# Surrogate-model predictions for real and hypothetical materials (not first-principles results)

Calculations on ScY2AlN (P4/mmm) with ML-r²SCAN yield a plasma energy of 3.20 eV.